compound & space group & system & theory & remark & (+1/0) CTL above the VBM [eV] \\
\hline
NaI·2H$_2$O & P2$_1$/c & $\mathrm{I_{i}}$ & ML-r2SCAN+rVV10 with HSE06 band edges & further charges may be stable & 1.8 \\
Cs$_2$Te$_3$ & Cmc2$_1$ & $\mathrm{H_{i}}$ & ML-r2SCAN+rVV10 with HSE06 band edges & further charges may be stable & 0.7 \\
Ba5Ta4O15 & P-3m1 & W on Ta's site & ML-HSE06 & further charges may be stable & 3.8 \\
Cd$_2$ZnTe$_2$Se & Cmc2$_1$ & $\mathrm{Sm_{Cd}}$ & ML-HSE06 & further charges may be stable; 4f levels left out & 1.8 \\
NaSrAlF6 & Pna21 & Tm on Na's site & ML-HSE06 & further charges may be stable; 4f levels left out & 7.9 \\
TbPO4 & I41/amd & Mn on Tb's site & ML-r2SCAN with HSE06 band edges & further charges may be stable; 4f levels left out & 0.6 \\
MgCd3Te4 & I-42m & Te on Cd's site & ML-r2SCAN+rVV10 with HSE06 band edges & further charges may be stable & 0.6 \\
BaMn$_3$WN$_4$ & Cm & $\mathrm{V_{N}}$ & ML-r2SCAN with HSE06 band edges & further charges may be stable & 0.9 \\
HfS$_2$ & P6$_3$/mmc & $\mathrm{Cu_{Hf}}$ & ML-r2SCAN+rVV10 with HSE06 band edges & further charges may be stable & 0.3 \\
MgSc$_2$Se$_4$ & R3m & $\mathrm{Se_{Sc}}$ & ML-DD-RSH-CAM & further charges may be stable & 0.9 \\
Mg$_3$ZnO$_4$ & Pmn2$_1$ & $\mathrm{Zn_{i}}$ & ML-HSE06 & further charges may be stable & 4.0 \\